Output of a DFT surrogate for real and hypothetical materials (not simulated directly).

When Cd<sub>8</sub>AuPd<sub>2</sub> (Immm) is calculated with ML-r2SCAN, the plasma energy ħω_p is 6.46 eV.

When Pd<sub>2</sub>VAl<sub>3</sub>Ti<sub>3</sub>C<sub>5</sub> (R3m) is calculated with ML-r2SCAN, the plasma energy ħω_p is 3.12 eV.